# Machine-learning estimates (not simulated directly)

Within ML-r2SCAN meta-GGA, amorphous Ni50Au42N8 (remark: a learned potential made the glass) is found to have an energy of formation of 0.13 eV/atom. Within ML-r2SCAN+rVV10, a-Sc<sub>0.62</sub>Sn<sub>0.38</sub>O<sub>x</sub> (remark: a learned potential made the glass) is found to have an energy of formation of -2.94 eV/atom. amorphous Sb16As19Se61Te4 was studied in ML-r2SCAN+rVV10 (remark: a learned potential made the glass), where its energy of formation equals -0.07 eV/atom. a-Si-Al-B-O-N (cation ratio Si:Al:B = 56:33:11, N/(N+O) = 0.45) was studied in ML-r2SCAN+rVV10 (remark: a learned potential made the glass), where its energy of formation equals -2.07 eV/atom. a-Si-Y-Al-O-N (cation ratio Si:Y:Al = 47:34:19, N/(N+O) = 0.33) was studied in ML-r2SCAN+rVV10 (remark: a learned potential made the glass), where its energy of formation equals -2.67 eV/atom. amorphous Al77Ti17Te6 oxide was studied in ML-r2SCAN+rVV10 (remark: a learned potential made the glass), where its energy of formation equals -3.11 eV/atom. Within ML-r2SCAN+rVV10, amorphous Hf55Ti23Ca22 oxide (remark: a learned potential made the glass) is found to have an energy of formation of -3.59 eV/atom. a-In–Ge–S (8 at.% In, 77 at.% Ge and 15 at.% S) was studied in ML-r2SCAN+rVV10 (remark: a learned potential made the glass), where its energy of formation equals 0.06 eV/atom.